1. Cs₂ThBr₆ (space group Fm3̄m): ML-r2SCAN+rVV10 vibrational free energy (600 K) -291 meV/atom
2. Ba2LuO3(O2) (space group P4/mmm): ML-r²SCAN elastic constant (C44) 24.9 GPa